AlNSeBr₃ in P2₁/c / ML-r²SCAN+rVV10 and HSE06 / static dielectric constant 5.68
Cs₃Ta₃O₁₂B₂ in P-62m / ML-r²SCANh / static dielectric constant 33.5
SrMg3BeC5N10 in Cc / ML-r²SCANh / static dielectric constant 8.0
SrSnS₃O₁₂ in R3c / ML-r²SCAN / static dielectric constant 6.42
NbLaF₇ in P2₁/c / ML-r²SCAN / static dielectric constant 8.7
RuSr₄O₆ in R-3c / ML-r²SCAN and HSE06 / static dielectric constant 14.7
PbGeS2 in Pm / ML-r²SCAN / static dielectric constant 45.0
HgTeS3 in P31 / ML-r²SCAN / static dielectric constant 19.0